At room temperature the ML-estimated melting temperature T_m of CaNd₂O₄ is approximately 2170 kelvin.

Typical ML-estimated melting point of Mn₂SeO₄: 1386 K

KBeN's ML-estimated melting temperature T_m is 1322 K.